Estimated by a model fitted to DFT

formula, functional, remark, result
Rh(111)/Y₂Si₂O₇(110), estimated r²SCAN+rVV10, this method failed a lab check: a work of adhesion's change between two substrates, ideal work of separation (W_sep) 1.14 J/m^2
C2/m BaBiO3(001) on 6H SiC(0001)A, estimated r²SCAN+rVV10, -, separation work 3.51 J/m^2
P2₁3 PtAl(100)/P6₃/mmc Re(0001) stack, estimated r²SCAN+rVV10, -, separation work 3.81 J/m^2
P4/mmm TiAl(101)/I4/mmm Bi₂O₂Se(112) stack, estimated r²SCAN+rVV10, this method failed a lab check: work of separation, separation work 1.75 J/m^2
Fm3̄m Li₂Te(111)/Pn3̄m SiC₂N₄(111) stack, estimated r²SCAN+rVV10, -, separation work 0.79 J/m^2
I4̄2m Ag₂BaGeS₄(110)/P3̄m1 MgI₂(0001) stack, estimated r²SCAN+rVV10, -, separation work 0.25 J/m^2
Ia3̄ Pr₂O₃(110)/Fd3̄m Si(110) stack, estimated r²SCAN+rVV10, -, separation work 2.03 J/m^2
Pm-3m TiIr3(110) on P4/mbm Nb3B2(110), estimated r²SCAN+rVV10, -, separation work 5.36 J/m^2
Fm3̄m PaN(100)/Fd3̄m YRh₂(100) stack, estimated r²SCAN+rVV10, -, separation work 3.32 J/m^2
F4̄3m TiCoSb(110)/C2/m Gd₃BiO₃(100) stack, estimated r²SCAN+rVV10, -, separation work 2.19 J/m^2
Y(0001)/MgB₂(101̄1), estimated r²SCAN+rVV10, "this method has passed no lab check, and failed one on pairs that react", ideal work of separation (W_sep) 2.79 J/m^2
P4/nmm Ta₂Se(001)/P6₃/mmc Ru(0001) stack, estimated r²SCAN+rVV10, -, separation work 1.56 J/m^2
Pm-3m CuAu3(100) on I-42m Cu2CdSnTe4(001), estimated r²SCAN+rVV10, this method failed a lab check: work of separation, separation work 1.36 J/m^2
R3̄ Pd₂₀Te₇(112̄0)/Pnma HfSi(001) stack, estimated r²SCAN+rVV10, -, separation work 3.23 J/m^2
P4/nmm AcOBr(001) on I4/mmm Sr2TiO4(001), estimated r²SCAN+rVV10, -, separation work 0.16 J/m^2
Pnma PtSi(100) on I4/mmm Li2CN2(101), estimated r²SCAN+rVV10, this method failed a lab check: work of separation, separation work 0.83 J/m^2
Fm3̄m Ni(111)/Imma Zn₂SnO₄(001) [spinel (100)] stack, estimated r²SCAN+rVV10, this method failed a lab check: work of separation, separation work 1.81 J/m^2
R3̄m As(0001)/Pn3̄m SiC₂N₄(110) stack, estimated r²SCAN+rVV10, this method failed a lab check: work of separation, separation work 0.21 J/m^2
P6̄2m Pd₂Si(101̄0)/Pmc2₁ AlInN₂(110) [wurtzite (10-10)] stack, estimated r²SCAN+rVV10, this method failed a lab check: work of separation, separation work 2.34 J/m^2
P6₃/mmc Ti(101̄0)/Pm3̄m CoGa(110) stack, estimated r²SCAN+rVV10, -, separation work 4.35 J/m^2
Fd3̄m LaPt₂(111)/Pm3̄m ScPd₃(111) stack, estimated r²SCAN+rVV10, -, separation work 3.26 J/m^2
P63/mmc Ti3AlC2(0001) on Fd-3m NdMg2(111), estimated r²SCAN+rVV10, -, separation work 2.84 J/m^2
Pm3̄m ScPt(110)/P4/mmm PdHg(111) stack, estimated r²SCAN+rVV10, -, separation work 2.7 J/m^2
Fm3̄m NaCl(110)/P4/nmm CaHCl(001) stack, estimated r²SCAN+rVV10, -, separation work 0.3 J/m^2
Pbcn V₂C(110)/Cmc2₁ K₂S₃(010) stack, estimated r²SCAN+rVV10, this method failed a lab check: work of separation, separation work 3.54 J/m^2
Fd3̄m Bi₂Sn₂O₇(110)/Fm3̄m CaF₂(110) stack, estimated r²SCAN+rVV10, -, separation work 0.78 J/m^2
P4/mcc NbTe₄(111)/R3̄ Y₆WO₁₂(112̄0) stack, estimated r²SCAN+rVV10, this method failed a lab check: work of separation, separation work 0.78 J/m^2
Pnma Ca₂SiO₄(110)/C2/c BiVO₄(111̄) stack, estimated r²SCAN+rVV10, -, separation work 1.27 J/m^2
Cmme Pb₂OClF(010)/Pmc2₁ InGaN₂(100) [wurtzite (11-20)] stack, estimated r²SCAN+rVV10, -, separation work 0.82 J/m^2
Pm3̄m TbMg(111)/Pm3̄m PbTiO₃(100) stack, estimated r²SCAN+rVV10, this method failed a lab check: work of separation, separation work 2.95 J/m^2
P42/nmc Nb4O5(201) on P63/mmc Pr(0001), estimated r²SCAN+rVV10, -, separation work 2.21 J/m^2
P6₃/mmc MnBi(101̄0)/P4̄m2 InGaSb₂(001) [zincblende (100)] stack, estimated r²SCAN+rVV10, this method failed a lab check: work of separation, separation work 0.83 J/m^2